compound, space group, case, functional, remark, result
Cu2MgSnS4, I-42m, "Li on Mg's site, in the growth that favours it most", ML-r²SCAN with HSE06 band edges, further charges may be stable, formation energy with Fermi level in mid gap 0.19 eV
MgZn3S4, P-43m, "S vacancy, in the growth that favours it most", ML-r²SCAN+rVV10 with HSE06 band edges, further charges may be stable, formation energy with Fermi level in mid gap 2.20 eV
tetragonal YNbO4 (yttrium niobium oxide), "I41/a, #88", "point defect W_Nb, in the growth that favours it most", ML-r²SCAN with HSE06 band edges, further charges may be stable, formation energy with Fermi level in mid gap -1.12 eV
monoclinic HgCd2S3 (mercury cadmium sulfide), "Cc, #9", point defect Na_Cd, "an ML model of the study of a defect (r²SCAN+rVV10, against HSE06's band edges, with one trapped carrier's self-interaction removed)", further charges may be stable, "defect's formation energy in mid-gap, under the growth that favours it 0.72 eV"
Sc2GeS4, Fd-3m, "S on Ge's site, in the growth that favours it most", ML-r²SCAN+rVV10 with HSE06 band edges, further charges may be stable, formation energy with Fermi level in mid gap 1.09 eV
triclinic Gd14Re4InO14I3, "P-1, #2", point defect H_i, "an ML model of the study of a defect (r²SCAN+rVV10, against HSE06's band edges)", further charges may be stable, "defect's formation energy in mid-gap, under the growth that favours it 0.48 eV"
Na4NpB4Se3S8, P-1, "cobalt incorporated on the sodium sublattice, in the growth that favours it most", ML-r²SCAN with HSE06 band edges, further charges may be stable, formation energy with Fermi level in mid gap 1.29 eV
orthorhombic MgBe2S3 (magnesium beryllium sulfide), "Cmc21, #36", "point defect H_i, in the growth that favours it most", ML-r²SCAN+rVV10 with HSE06 band edges, further charges may be stable, formation energy with Fermi level in mid gap 2.12 eV
orthorhombic ScAgSrSe2S, "Cmcm, #63", "point defect V_Sc, in the growth that favours it most", ML-r²SCAN with HSE06 band edges, further charges may be stable, formation energy with Fermi level in mid gap 0.92 eV
rhombohedral Ca4ZnSe5 (calcium zinc selenide), "R3m, #160", "point defect Se_Ca, in the growth that favours it most", ML-r²SCAN+rVV10 with HSE06 band edges, further charges may be stable, formation energy with Fermi level in mid gap 1.20 eV
TiSnO4, I41md, "F on O's site, in the growth that favours it most", ML-r²SCAN with HSE06 band edges, further charges may be stable, formation energy with Fermi level in mid gap -0.97 eV
krieselite (Al2GeO4F2), -, "point defect Co_Ge, in the growth that favours it most", ML-r²SCAN with HSE06 band edges, further charges may be stable, formation energy with Fermi level in mid gap 1.26 eV
RaLa2O6, P-31m, interstitial F, "an ML model of the study of a defect (r²SCAN, against HSE06's band edges)", further charges may be stable, "defect's formation energy in mid-gap, under the growth that favours it -0.20 eV"
orthorhombic Be4BPS4, "Pmn21, #31", point defect Ga_Be, "an ML model of the study of a defect (r²SCAN, against HSE06's band edges, with one trapped carrier's self-interaction removed)", further charges may be stable, "defect's formation energy in mid-gap, under the growth that favours it 0.96 eV"
hexagonal Mg2Ti3O8 (magnesium titanium oxide), "P63mc, #186", point defect H_i, "an ML model of the study of a defect (r²SCAN, against HSE06's band edges)", further charges may be stable, "defect's formation energy in mid-gap, under the growth that favours it -0.69 eV"
Cu2GaCrSe2S2, C2, "N on Se's site, in the growth that favours it most", ML-r²SCAN with HSE06 band edges, further charges may be stable, formation energy with Fermi level in mid gap 2.07 eV
MgB4O7, Iba2, "B on Mg's site, in the growth that favours it most", ML-r²SCAN with HSE06 band edges, further charges may be stable, formation energy with Fermi level in mid gap 2.32 eV
monoclinic SbS2, "C2/m, #12", point defect O_Sb, "an ML model of the study of a defect (r²SCAN+rVV10, against HSE06's band edges)", further charges may be stable, "defect's formation energy in mid-gap, under the growth that favours it 1.35 eV"
tetragonal CdBaSi2O6, "I4mm, #107", point defect Ba_Si, "an ML model of the study of a defect (r²SCAN, against HSE06's band edges)", further charges may be stable, "defect's formation energy in mid-gap, under the growth that favours it 5.09 eV"
tetragonal Na4GeS4, "P-421c, #114", "point defect V_S, in the growth that favours it most", ML-r²SCAN+rVV10 with HSE06 band edges, further charges may be stable, formation energy with Fermi level in mid gap 1.10 eV
KNdS2, R-3m, "S vacancy, in the growth that favours it most", ML-r²SCAN+rVV10 with HSE06 band edges, further charges may be stable, formation energy with Fermi level in mid gap -0.37 eV
tetragonal SrSi2S5, "I-42d, #122", point defect F_i, "an ML model of the study of a defect (r²SCAN, against HSE06's band edges)", further charges may be stable, "defect's formation energy in mid-gap, under the growth that favours it 0.95 eV"
trigonal CsK2HoP2O8, "P-3m1, #164", "point defect Ce_Ho, in the growth that favours it most", ML-r²SCAN with HSE06 band edges, further charges may be stable, formation energy with Fermi level in mid gap -0.06 eV
melilite-type MgBa2Ge2O7, -, "point defect N_O, in the growth that favours it most", ML-r²SCAN with HSE06 band edges, further charges may be stable, formation energy with Fermi level in mid gap 2.53 eV